Formula  Space group  Theory  Energy separation between the two lowest conduction bands [eV]
Na6GdHoI12  C2  ML-r²SCAN+rVV10  0.04
GaAsSe4  I-4  ML-r²SCAN+rVV10  1.82
Tl5S5Cl  P2_1/m  ML-r2SCAN  0.08
Ba2SeTe  R3m  ML-r²SCAN+rVV10  1.88
Ba3Li2Mg3Pt4S14  P-1  ML-r²SCAN+rVV10  0.23
NaBW2O8  I-4  ML-r2SCAN  0.13
CaAs2O6  P42/mnm  ML-r2SCAN  2.22
Ca2Bi2Te5  P-3m1  ML-r²SCAN+rVV10  0.21